Calculated results with some random noise added

1. bulk 2H-MoS₂, Siᵢ diffusion, charge state +2: approximate HSE06 barrier to migration along the (0 0 1) plane 0.97 eV
2. 4H-SiC [P6₃mc, No. 186], Be(Si)–Hᵢ center: approximate HSE06 (0/−) acceptor level below the conduction band 2.99 eV
3. wurtzite AlN [P6₃mc, No. 186], S(N)–V(N) center: approximate HSE06 pairing energy for (S(N)-V(N)) (q = +3) formed from S(N) (q = +1) + V(N) (q = +2) (positive if bound) -0.64 eV
4. wurtzite GaN [P6₃mc, No. 186], Sn(Ga)–Nᵢ center: approximate HSE06 (2+/+) double donor level above the valence band 1.49 eV
5. β-Ga₂O₃, N(O): approximate HSE06 (2+/+) double donor level above the valence band 1.23 eV
6. zircon-type HfSiO₄, La(Hf)–N(O) center: approximate HSE06 (remark: La_Hf–N_O(+1) has rearranged away from the named sites; the host may rearrange around La_Hf–N_O(+1); the host may rearrange around La_Hf–N_O(+3)) (3+/+) transition level below the conduction band 5.98 eV
7. α-Al₂O₃, Cl(O)–F(O) center: approximate HSE06 (0/2−) transition level above the valence band 8.03 eV
8. diamond cubic Si [Fd-3m], Sb on Si's site next to Zn on Si's site: approximate HSE06 pairing energy for p-type limit, EF = Ev (positive if bound) 0.5 eV
9. rocksalt MgO, Gaᵢ diffusion, charge state +1: approximate r²SCAN E_mig for 3D diffusion 1.69 eV
10. zincblende GaAs, Coᵢ diffusion, charge state +1, unpaired electrons: 2: approximate r²SCAN (remark: The search reached its limit of time before it had tried every likely hop, so a lower path is likelier than usual) E_mig for 3D diffusion 0.61 eV